Values estimated by a neural network (not calculations).

Calculations on neutral v_{Bi} in Ag9Bi3Pd3Pt in P63/mcm, #193 (in the bismuth-rich limit) with ML-r2SCAN+rVV10 yield a formation energy of the unrelaxed defect of 1.6 eV.

Calculations on a neutral Sc vacancy in ScSn5 in P6/mmm (Sc-rich) with ML-r2SCAN yield a formation energy of the unrelaxed defect of 1.9 eV.